Estimated by a model fitted to DFT

Within estimated HSE06, a complex of As substituting for Si and a single Sc atom replacing Si at nearest-neighbour separation in alpha-quartz SiO2 (P3221) is found to have a binding energy for E_F pinned at mid-gap of 1.41 eV.
Within ML-estimated HSE06, Be substituting for Zr immediately neighbouring the Zr vacancy in monoclinic ZrO2 is found to have a pair binding energy at total charge 0 of 1.47 eV.
Within ML-estimated HSE06, Li at a site normally held by In as a nearest neighbour of O at a site normally held by As in In0.5Ga0.5As, with In and Ga in alternate (001) planes (the real alloy is mostly random) is found to have a binding energy (attraction positive) for Li_In(-2) + O_As(+1) → Li_In–O_As(-1) of 1.24 eV.
Be substituting for Y as a nearest neighbour of Ge on the Y sublattice in bixbyite Y2O3 was studied in estimated HSE06 (remark: shallow levels aren't counted), where its transition level above valence band (-3/-4) equals 5.57 eV.
One La atom in place of a host Al atom directly beside one Si atom in place of a host Al atom in wurtzite AlN was studied in ML-estimated HSE06, where its stabilization energy of the pair in La_Al(0) + Si_Al(-1) → La_Al–Si_Al(-1) equals 0.63 eV.
Within estimated HSE06, the nearest-neighbour pair of a vacancy left by a missing Ga atom and a single S atom replacing N in wurtzite GaN (P63mc) is found to have an energy released by the reaction S_N(+1) + v_Ga(-2) → S_N–v_Ga(-1) of 2.58 eV.
Within ML-HSE06, the V_Zr defect adjacent to substitutional Br on the O site in HfZrO4 (Pc) (an ordered alloy) is found to have a binding energy (positive if they attract) (Br_O(+1) + v_Zr(-2) → Br_O–v_Zr(-1)) of 3.12 eV.
Mobile interstitial B, q = +1 in WSe2 (bulk 2H) was studied in estimated r2SCAN, where its kinetic barrier to long-range diffusion equals 1.11 eV.
Within ML-estimated HSE06, the first-neighbour pair formed by an extra C atom between lattice sites and Ge substituting for Cu in cuprite Cu2O (remark: shallow levels aren't counted) is found to have a charge transition level (0/-1) below the conduction band minimum of 0.71 eV.
A single Mn interstitial with a single F atom replacing As as its nearest neighbour in zinc-blende AlAs was studied in ML-predicted HSE06 (remark: shallow levels aren't counted), where its +1/0 thermodynamic level (from VBM) equals 1.23 eV.
Re on the B site paired with a B vacancy carrying total charge -3 in BN (F-43m) (zinc-blende) was studied in surrogate r2SCAN, where its energy barrier for diffusion (excluding formation) equals 3.72 eV.
The Li_Al-Lu_Al pair in sapphire (Al2O3) was studied in ML-estimated HSE06, where its binding energy (positive if they attract) (Li_Al(-2) + Lu_Al(0) → Li_Al–Lu_Al(-2)) equals 0.23 eV.